Surrogate-model predictions

{"formula": "ZnGaInO4", "sg": "P2/m, monoclinic", "case": "Na–As defect pair (Na_i–As_O), long-range-ordered alloy", "xc": "ML-HSE", "binding energy of the complex (energy cost of separating the pair) for neutral defects [eV]": 1.46}
{"formula": "2H-WSe2", "case": "C–As defect pair (C_Se–As_Se)", "xc": "ML-HSE", "binding energy of the complex (energy cost of separating the pair) for As_Se′ + C_Se′ -> (As_Se–C_Se)′′ [eV]": -0.2}
{"formula": "3C-SiC", "case": "interstitial Mn diffusion, neutral charge state", "xc": "ML-predicted HSE", "migration barrier [eV]": 2.41}
{"formula": "diamond (C)", "case": "O–Pd defect pair (O_i–Pd_C)", "xc": "ML-HSE", "binding energy of the complex (energy cost of separating the pair) for Pd_C^{×} + O_i^{×} -> (Pd_C–O_i)^{×} [eV]": 2.52}
{"formula": "monoclinic HfO2", "sg": "P21/c", "case": "Na on Hf's site next to a vacancy of O", "xc": "ML-estimated HSE", "remark": "shallow levels aren't counted", "trap level Et − Ev (-2/-3) [eV]": 5.22}
{"formula": "GaSb", "case": "interstitial Zr diffusion, 2+ charge state", "xc": "ML-r²SCAN", "migration barrier [eV]": 1.52}
{"formula": "GaAs", "case": "interstitial Ta diffusion, 5+ charge state", "xc": "surrogate HSE", "migration barrier [eV]": 2.51}
{"formula": "tetragonal SnO", "case": "interstitial Cu diffusion, 2+ charge state", "xc": "ML-HSE", "migration barrier [eV]": 0.62}